Estimates for ideal, clean interfaces

Formula	Functional	Remark	Separation work [J/m²]
cubic Cu(110) on tetragonal MnIr(110)	surrogate r2SCAN+rVV10	-	3.6
cubic NbIr3(111) on cubic ScPt3(111)	surrogate r2SCAN+rVV10	-	5.42
orthorhombic CrB4(100) on cubic FeSi(100)	surrogate r2SCAN+rVV10	this method failed a lab check: work of separation	4.4
cubic ZrB12(100) on cubic AlP(100)	surrogate r2SCAN+rVV10	this method failed a lab check: work of separation	2.15